Surrogate-model predictions

formula & space group & case & theory & remark & result \\
\hline
baddeleyite-type HfO2 & - & Sr atom occupying a Hf site paired with a Cr interstitial & surrogate HSE06 & shallow levels aren't counted & thermodynamic charge transition level (+1/0) from the valence band 2.69 eV \\
4H-SiC & P63mc & C_Si substitution next to sodium at a carbon site & surrogate HSE06 & shallow levels aren't counted & +2/+1 thermodynamic level (from VBM) 0.83 eV \\